Machine-learning estimates, not calculations

Cmcm HfSi2(010) on Pa-3 RuS2(100); surrogate r2SCAN+rVV10 (remark: this method failed a lab check: work of separation); work of separation: 2.74 J/m²
Fd-3m ZnGa2O4(100) on I4mm Pb2ZrTiO6(110) [perovskite (100)]; surrogate r2SCAN+rVV10; work of separation: 2.24 J/m²
Co₂FeAl(110) deposited on Cu₂GeSe₃(010); surrogate r2SCAN+rVV10 (remark: this method failed a lab check: work of separation); work of separation: 2.13 J/m²
Cu₃Au(111)/rutile-structured GeO₂(110) interface; surrogate r2SCAN+rVV10 (remark: this method failed a lab check: a work of adhesion's change between two substrates); work of separation: 1.1 J/m²
cubic PbTiO₃(100) deposited on BaTe₂(101); surrogate r2SCAN+rVV10; work of separation: 0.7 J/m²
YP(100) deposited on Cu(100); surrogate r2SCAN+rVV10; work of separation: 1.92 J/m²
NiAl(110) deposited on PbBi₂S₄(001); surrogate r2SCAN+rVV10 (remark: this method failed a lab check: work of separation); work of separation: 1.46 J/m²
Au(111) deposited on Pd₄S(001); surrogate r2SCAN+rVV10; work of separation: 2.83 J/m²